Learned estimates of DFT results for possibly hypothetical materials.

ML-r2SCAN shifted to the HSE06 gap run on H8IN4P (P4/nbm) finished: direct-transition absorption onset at α = 10 × 10⁴ cm⁻¹ = 6.17 eV
ML-r2SCAN+rVV10 shifted to the HSE06 gap run on C16H12IN3S (P-1) finished: direct-transition absorption onset at α = 10 × 10⁴ cm⁻¹ = 3.56 eV
ML-r2SCAN shifted to the HSE06 gap run on Li2CaPH (R-3m) finished: direct-transition absorption onset at α = 10 × 10⁴ cm⁻¹ = 3.26 eV
ML-r2SCAN+rVV10 shifted to the HSE06 gap run on As2OSeSr5 (P4/mmm) finished: direct-transition absorption onset at α = 10 × 10⁴ cm⁻¹ = 2.78 eV
ML-r2SCAN+rVV10 shifted to the HSE06 gap run on NpRb3S6Sr2 (C2/m) finished: direct-transition absorption onset at α = 10 × 10⁴ cm⁻¹ = 2.86 eV
ML-r2SCAN shifted to the HSE06 gap run on F6Rb2Ru (C2/m) finished: direct-transition absorption onset at α = 10 × 10⁴ cm⁻¹ = 6.11 eV
ML-r2SCAN shifted to the HSE06 gap run on Cs3F10ORu2 (I4/mmm) finished: direct-transition absorption onset at α = 10 × 10⁴ cm⁻¹ = 2.67 eV
ML-r2SCAN shifted to the HSE06 gap run on CdCrN4Zn2 (Pmn21) finished: direct-transition absorption onset at α = 10 × 10⁴ cm⁻¹ = 2.72 eV
ML-r2SCAN shifted to the HSE06 gap run on F13K3O7Tm3V3 (P21/c) finished: direct-transition absorption onset at α = 10 × 10⁴ cm⁻¹ = 5.23 eV
ML-r2SCAN+rVV10 shifted to the HSE06 gap run on Cs2Sb3 (Fmmm) finished: direct-transition absorption onset at α = 10 × 10⁴ cm⁻¹ = 1.27 eV
ML-r2SCAN+U shifted to the HSE06 gap run on NpO5RhSr (C2/c) finished: direct-transition absorption onset at α = 10 × 10⁴ cm⁻¹ = 2.61 eV
ML-r2SCAN shifted to the HSE06 gap run on CrOSe6Y4 (Pmn21) finished: direct-transition absorption onset at α = 10 × 10⁴ cm⁻¹ = 2.89 eV
ML-r2SCAN shifted to the HSE06 gap run on F4Pb3 (R-3m) finished: direct-transition absorption onset at α = 10 × 10⁴ cm⁻¹ = 3.97 eV
ML-r2SCAN shifted to the HSE06 gap run on AmLiO8Se2 (P-3) finished: direct-transition absorption onset at α = 10 × 10⁴ cm⁻¹ = 5.77 eV
ML-r2SCAN+rVV10 shifted to the HSE06 gap run on Br4InRb3 (I4/mmm) finished: direct-transition absorption onset at α = 10 × 10⁴ cm⁻¹ = 3.56 eV
ML-r2SCAN+rVV10 shifted to the HSE06 gap run on Cs2MoO2Se2 (C2/c) finished: direct-transition absorption onset at α = 10 × 10⁴ cm⁻¹ = 3.00 eV